Surrogate-model predictions

With ML-estimated r2SCAN, we obtain for Nb atom at an interstitial site in the +3 charge state in fluorite CaF2 a migration energy of 2.39 eV.